Neural-network predictions for materials that may not exist (not first-principles results)

ML-r2SCAN run on Mg2Ag2Zn3 (space group C2/m) finished: Drude plasma frequency = 7.1 eV
ML-r2SCAN run on cubic Fe4 Nb1 Pd1 (space group F-43m, #216) finished: Drude plasma frequency = 3.2 eV
ML-r2SCAN run on rhombohedral Al3 Mn3 Sr1 (space group R-3, #148) finished: Drude plasma frequency = 1.8 eV
ML-r2SCAN run on tetragonal Ga4 Ir3 La1 (space group P4/mmm, #123) finished: Drude plasma frequency = 4.8 eV